Q: What does ML-DFT-r2SCAN give for the (100) ZrY2O6 surface in P212121?
A: The ionization energy is 5.55 eV.

Q: What does ML-DFT-r2SCAN give for the (10-11) Cd2YNaTe4 surface in P-3m1?
A: The ionization energy is 5.08 eV.

Q: What does ML-DFT-r2SCAN give for the (001) Bi4Ni4Zr3 surface in I-42m?
A: The ionization energy is 3.98 eV.

Q: What does ML-r2SCAN+rVV10 give for the (10-2) RhMgCa2O6 surface in P21/c?
A: The ionization energy is 5.19 eV.

Q: What does ML-r2SCAN+rVV10 give for the (131) InLaO2Te surface in Cmcm?
A: The ionization energy is 4.46 eV.

Task: estimate the ML-DFT-r2SCAN result for the (110) NbCd4Na3S8 surface in P-4.
Answer: ionization energy 5.47 eV

Q: What does ML-DFT-r2SCAN give for the (11-22) YGeTe3 surface in P-31c?
A: The ionization energy is 5.46 eV.

Task: estimate the ML-DFT-r2SCAN result for the (010) Ta2RaO6 surface in Pmc21.
Answer: ionization energy 6.12 eV

Task: estimate the ML-DFT-r2SCAN result for the (001) Pb3InLuCa9O15 surface in P21.
Answer: ionization energy 4.28 eV

Task: estimate the ML-r2SCAN+rVV10 result for the (301) ordered Cs1.5Na0.5Sb surface in C2/c.
Answer: ionization energy 1.95 eV

Q: What does ML-DFT-r2SCAN give for the (10-11) TcRe2S6 surface in P-31m?
A: The ionization energy is 5.41 eV.

Q: What does ML-r2SCAN+rVV10 give for the (131) Rb3K6Sb6Te6As surface in C2/c?
A: The ionization energy is 3.84 eV.

Task: estimate the ML-DFT-r2SCAN result for the (010) surface of Ni2TlGaSe4 in Pmn21.
Answer: ionization energy 4.69 eV

Q: What does ML-r2SCAN+rVV10 give for the (113) Sn2SiS6 surface in F222?
A: The ionization energy is 6.15 eV.

Q: What does ML-DFT-r2SCAN give for the (10-2) DyCrB2O6 surface in P21 (remark: 4f levels left out)?
A: The ionization energy is 5.59 eV.

Q: What does ML-DFT-r2SCAN give for the (10-10) Ga12MgO19 surface in P63mc?
A: The ionization energy is 6.62 eV.

Task: estimate the ML-DFT-r2SCAN result for the (11-20) AlZnAsS surface in R3m.
Answer: ionization energy 5.72 eV

Q: What does ML-r2SCAN+rVV10 give for the (20-23) Sr3GeO surface in P63/mmc?
A: The ionization energy is 2.32 eV.

Task: estimate the ML-DFT-r2SCAN result for the (101) Ag16In7Ce8AsS32 surface in I-42m.
Answer: ionization energy 5.16 eV

Q: What does ML-DFT-r2SCAN give for the (2-1-12) SnCaSeO6 surface in P312?
A: The ionization energy is 7.01 eV.

Q: What does ML-DFT-r2SCAN give for the (001) ordered Sn0.75Ge0.25O2 surface in C2/c?
A: The ionization energy is 7.57 eV.

Task: estimate the ML-DFT-r2SCAN result for the (001) surface of NaInGa2S6 in C2/c.
Answer: ionization energy 5.67 eV

Q: What does ML-DFT-r2SCAN give for the (210) Lu2BaS4 surface in Pnma?
A: The ionization energy is 5.39 eV.

Task: estimate the ML-DFT-r2SCAN result for the (1-11) CrLi2F8 surface in P-1.
Answer: ionization energy 9.18 eV